ML estimates for real and hypothetical materials (not calculations)

With ML-DFT-r2SCAN, we obtain for the (100) Cs₂Mg₂U₃O₁₂ surface (space group P2₁3) an IP of 4.9 eV.

Calculations on the (101) BaCaSn surface (space group Pnma) with ML-DFT-r2SCAN yield an IP of 2.6 eV.

With ML-DFT-r2SCAN, we obtain for the (010) Ac₂MgSiO₆ surface (space group Cmc2₁) an IP of 5.6 eV.

With ML-r2SCAN+rVV10, we obtain for the (101̄0) Sm₃WO₆Br₃ surface (space group P6₃/m) (remark: 4f levels left out) an IP of 7.1 eV.

Calculations on the (201̄) SrBi₂O₄ surface (space group P2₁/m) with ML-DFT-r2SCAN yield an IP of 4.7 eV.

With ML-DFT-r2SCAN, we obtain for the (001) MgBeSiO₄ surface (space group Pnma) an IP of 7.0 eV.

Calculations on the (0001) Sc₂CI₂ surface (space group R3̄m) with ML-r2SCAN+rVV10 yield an IP of 5.1 eV.

Calculations on the (100) surface of Pb5ZrTi4O15 (space group P4) with ML-DFT-r2SCAN yield an IP of 5.4 eV.

With ML-r2SCAN+rVV10, we obtain for the (0001) InGaSe₂ surface (space group P3m1) an IP of 5.6 eV.

With ML-DFT-r2SCAN, we obtain for the (112̄0) AlInO₃ surface (space group R3c) an IP of 6.9 eV.

Calculations on the (111) surface of AgSrGaTe3 (space group Cm) with ML-r2SCAN+rVV10 yield an IP of 4.9 eV.

With ML-r2SCAN+rVV10, we obtain for the (1̄11) Tl₂CaAs₄Te₆S₂ surface (space group P1̄) an IP of 5.1 eV.